Estimates, from a fitted model

For each compound: ML-estimated thermal conductivity [W/m·K]; ML-estimated bulk modulus B [GPa]
Ba2AlFO3 1.81 85
Co3B0.75O0.25 9.8 231
HgCS3 1.05 20.1
GePbS2 0.84 40.8
HfO5 3.15 57
Sb0.73Ge0.27N 6.5 61
PbTeSnO5 (space group C2/c) 1.44 58
ordered InTe0.5S1.5 0.99 28.6
Pt2Dy2Ca3S10 1.91 75
AlEu3CoS7 1.56 67
BaH6SiO6 1.05 38.5
La15FeO24 2.81 119
InZrSi 21.6 99
Ba4B2Pb6S4O11 1.01 38.2
BeAs 12.6 87
Al2Mg3Si3S12 1.66 64